# Machine-learning estimates for known or invented materials

We ran ML-r²SCAN with HSE06 band edges on HfPt3 on AlGaAs2(001) (remark: this method failed a lab check) and found that its electron barrier is 0.93 eV.